Provenance: each value below was estimated by a machine-learned model emulating the named method, and none was calculated or measured. Some random noise has been added.

Modelling tetragonal zirconia-structured HfO2(001) covered first with 9.2e14 S atoms per square centimetre and then with Ru(0001) (remark: this method failed a lab check: a work of adhesion's change between two substrates) with ML-estimated r²SCAN+rVV10, one finds that the work of separation (relaxed separated slabs minus the joined interface, per unit area, with the impurity on its preferred side) is 0.4 J m-2.
For the Bi(0001)-on-Sc-ended ScB2(0001) interface carrying S at 0.71 monolayer coverage (remark: this method has passed no lab check, and failed one on pairs that react), the relaxed film-substrate work of separation expected from ML-estimated r²SCAN+rVV10 is about 0.41 J m-2.
We consider Rh(111) on WO3(010) with 8.1 Mg atoms per square nanometre trapped beneath the film (remark: not checked against measurements), for which the ML-estimated DFT (r2SCAN) relaxed work of separation is 2.0 J m-2.
Note that the ML-estimated DFT (r2SCAN) impurity-modified work of separation for Rh(001)/ZnGa2O4(001) with 8.7 atoms/nm² of Al between film and substrate (remark: not checked against measurements) is 2.4 J m-2.
What does ML-estimated r²SCAN+rVV10 give for the relaxed separation work (lower of the values for leaving the impurity on the film or on the substrate) of the Ag(111)/IrO2(100) interface with 2.8e14 H atoms per square centimetre (remark: this method has passed no lab check, and failed one on pairs that react)? 1.8 J m-2.
We consider the Ag(001)/HfSi(111) junction incorporating an amount of S equivalent to 1.17 ML (remark: this method has passed no lab check, and failed one on pairs that react), for which the ML-estimated r²SCAN+rVV10 relaxed interfacial work of separation is about 1.6 J m-2.
Within ML-estimated r²SCAN+rVV10, the work of separation after relaxation for the Pt(111)/LiNbO3(11-20) stack with 9.8e14 atoms/cm² of H between the layers (remark: this method failed a lab check: a work of adhesion's change between two substrates) comes to 0.5 J m-2.
When the In(101)/RuSi(110) interface after the addition of 3.7 C atoms per square nanometre (remark: this method has passed no lab check, and failed one on pairs that react) is treated with ML-estimated r²SCAN+rVV10, the relaxed adhesion energy (work per area to split the interface, minimized over which surface keeps the impurity) is 1.4 J m-2.
We consider an overlayer of Sb(0001) on AlN(11-20) with O at an areal density of 7.5 nm^-2 at the buried interface (remark: this method failed its lab check), for which the ML-estimated r²SCAN+rVV10 relaxed adhesion energy (work per area to split the interface, minimized over which surface keeps the impurity) is about 0.8 J m-2.
In the ML-estimated r²SCAN+rVV10 description of the Ni(111)-on-RuO2(100) interface carrying 1.4e15 atoms/cm² of Cr (remark: this method has passed no lab check, and failed one on pairs that react), the work of separation is 4.3 J m-2.
Checked the ML-estimated r²SCAN+rVV10 relaxed separation work (lower of the values for leaving the impurity on the film or on the substrate) for Li(110) deposited over 3.0e14 C atoms per square centimetre on ZnO(10-10) (remark: this method failed a lab check: a work of adhesion's change between two substrates) and got about 2.0 J m-2.
As for the Cr(110)-on-LaScO3(100) interface carrying 2.2 atoms/nm² of O (remark: this method failed a lab check: a work of adhesion's change between two substrates), the film-substrate work of separation (including relaxation, with the impurity remaining on the surface where it is more stable) with ML-estimated r²SCAN+rVV10 comes out at 2.1 J m-2.
Density functional theory with ML-estimated DFT (r2SCAN) puts the impurity-modified work of separation for the Nb(110)/Pb-ended PbTiO3(100) junction incorporating a sheet density of 4.6e14 B atoms per cm² (remark: not checked against measurements) at about 1.4 J m-2.
Method: ML-estimated DFT (r2SCAN); property: work of separation (relaxed separated slabs minus the joined interface, per unit area, with the impurity on its preferred side); structure: Al(001) deposited over P at an areal density of 2.3 nm^-2 on NaF(110) (remark: not checked against measurements); value: 0.8 J m-2.
The ML-estimated r²SCAN+rVV10 impurity-modified work of separation for NiAl(110)/Y-ended YB2(11-21) with a sheet density of 3.5e14 F atoms per cm² between film and substrate (remark: this method has passed no lab check, and failed one on pairs that react) is 1.3 J m-2.
As for Sc(0001) on VB(111) with C at an areal density of 3.4 nm^-2 where the two meet (remark: this method has passed no lab check, and failed one on pairs that react), the impurity-modified work of separation with ML-estimated r²SCAN+rVV10 comes out at 3.47 J m-2.
The ML-estimated r²SCAN+rVV10 value of the interfacial work of separation (both surfaces relaxed, impurity retained by the one that binds it more strongly) for an interface holding 5.1 atoms/nm² of Cl between Cr(110) and Y2O3(110) (remark: this method failed a lab check: a work of adhesion's change between two substrates) is about 0.87 J m-2.
